Throughout this document, values are a machine-learned model's estimates of what the named functional would produce, not calculations or measurements. Some random noise has been added.

Using ML-predicted r²SCAN, we find that the interface segregation energy (lowest-energy interface site minus semiconductor bulk site) for an interface between Re and Si (111) containing an interstitial Pt atom (remark: an idealized interface) is -3.2 eV.
The interfacial segregation energy (energy at the preferred interface site, taking the semiconductor interior as zero) for Pt at an interstitial site at the RhSi/SiGe (001) interface (remark: an idealized interface), according to ML-predicted r²SCAN, is about -2.2 eV.
According to ML-predicted r²SCAN, the interface segregation energy (lowest-energy interface site minus semiconductor bulk site) for substitutional Te on the Si site sitting between the ScNi2Ga film and the Si (001) surface (remark: an idealized interface) equals about -1.55 eV.
Next is the Na_i defect at the boundary between Si (001) and a film of Hf3Ge2 (U3Si2 type) (remark: an idealized interface), where ML-predicted r²SCAN puts the segregation energy (negative when the best interface site is more stable than a site inside the semiconductor) at about -1.1 eV.
Q: What is the ML-predicted r²SCAN segregation energy per atom (most stable interface position minus a position inside the semiconductor) for Al occupying one Si site at the Al0.6Hf0.4O1.7/SiGe (001) interface (remark: an idealized interface; a learned potential made the glass)? A: -0.9 eV.
The ML-predicted r²SCAN functional places the segregation energy (final minus initial energy as the dopant leaves the semiconductor interior for the best interface site) for the Cr interstitial at the plane of contact between CaAl2 (relaxed from COD 1010450) and Si (111) (remark: an idealized interface) at -0.89 eV.
Question: For one Al atom in an interstitial position at the boundary between Si (001) and a film of Cr (remark: an idealized interface), what is the best-site segregation energy (interface minus semiconductor interior) in ML-predicted r²SCAN? Answer: -3.4 eV.
The segregation energy (dopant energy at the best interface site minus that inside the semiconductor) that ML-predicted r²SCAN assigns to a single Pd interstitial at the interface that Si (110) forms with PdCu3 (remark: an idealized interface) is about -1.4 eV.
The short answer is that the ML-predicted r²SCAN segregation energy (minimum dopant energy over interface sites minus its energy within the semiconductor) for Zn on a host lattice site placed at the Er3Si5 (AlB2 type with ordered vacancies)-on-Ge (001) interface (remark: an idealized interface) is -1.1 eV.
Using ML-predicted r²SCAN, we find that the segregation energy (final minus initial energy as the dopant leaves the semiconductor interior for the best interface site) for an interstitial Li atom at the interface of Si (001) with an overlayer of Ta0.9Nb0.1O2.5 (remark: an idealized interface; a learned potential made the glass) is -1.57 eV.
Going by ML-predicted r²SCAN, the segregation energy (final minus initial energy as the dopant leaves the semiconductor interior for the best interface site) for Al on the Si sublattice at an interface site in the LaSn3/Si (001) stack (remark: an idealized interface) should be -1.1 eV.
Within ML-predicted r²SCAN, the best-site segregation energy (interface minus semiconductor interior) for the Fe interstitial at the buried interface of VRh3-covered Si (111) (remark: an idealized interface) comes to about -2.04 eV.
ML-predicted r²SCAN segregation energy (energy change on moving the dopant from inside the semiconductor to its most stable interface site) for Te on the Si sublattice in the interfacial region of YGa6/SiGe (001) (remark: an idealized interface): -0.89 eV.
With ML-predicted r²SCAN, the solute segregation energy (energy with the dopant at its preferred interface site less that with it in the semiconductor) for the Bi-on-Ge substitution at the interface of GdSi on Ge (110) (remark: an idealized interface) is about -1.83 eV.
